Estimates for ideal, clean interfaces

{"compound": "D0a Cu3Al(100)/monoclinic ZrS3(001) interface", "method": "ML-estimated r²SCAN+rVV10", "remark": "this method failed a lab check: work of separation", "work of separation [J/m^2]": 0.83}
{"compound": "pyrite-type PdSb2(100)/cubic LaP(100) interface", "method": "ML-estimated r²SCAN+rVV10", "remark": "this method failed a lab check: work of separation", "work of separation [J/m^2]": 0.96}
{"compound": "Im-3m Nb(110) on Fm-3m CsF(100)", "method": "ML-estimated r²SCAN+rVV10", "remark": "this method failed a lab check: work of separation", "work of separation [J/m^2]": 0.52}
{"compound": "tetragonal CuGaS2(110)/hexagonal ScAl3C3(10-12) interface", "method": "ML-estimated r²SCAN+rVV10", "work of separation [J/m^2]": 1.59}
{"compound": "cubic YSb(100)/tetragonal WSi2(001) interface", "method": "ML-estimated r²SCAN+rVV10", "work of separation [J/m^2]": 1.71}
{"compound": "β-Ta2N(0001)/trigonal La2O3(0001) interface", "method": "ML-estimated r²SCAN+rVV10", "remark": "this method failed a lab check: work of separation", "work of separation [J/m^2]": 2.25}
{"compound": "cubic V3Sn(100)/orthorhombic inverse perovskite Sr3SiO(010) interface", "method": "ML-estimated r²SCAN+rVV10", "remark": "this method failed a lab check: work of separation", "work of separation [J/m^2]": 1.87}
{"compound": "film of Pt(111) on WB(112)", "method": "ML-estimated r²SCAN+rVV10", "remark": "this method has passed no lab check, and failed one on pairs that react", "work of separation [J/m^2]": 4.35}
{"compound": "α-Co2Si(001)/tetragonal TiSb2(110) interface", "method": "ML-estimated r²SCAN+rVV10", "work of separation [J/m^2]": 2.86}
{"compound": "Fd-3m YIr2(100) on F-43m SiGe(110)", "method": "ML-estimated r²SCAN+rVV10", "remark": "this method failed a lab check: work of separation", "work of separation [J/m^2]": 3.42}
{"compound": "Pm-3m HoMg(110) on Fd-3m Ag2MoO4(110)", "method": "ML-estimated r²SCAN+rVV10", "remark": "this method failed a lab check: work of separation", "work of separation [J/m^2]": 3.48}
{"compound": "cubic LuS(100)/tetragonal SrHBr(001) interface", "method": "ML-estimated r²SCAN+rVV10", "remark": "this method failed a lab check: work of separation", "work of separation [J/m^2]": 0.32}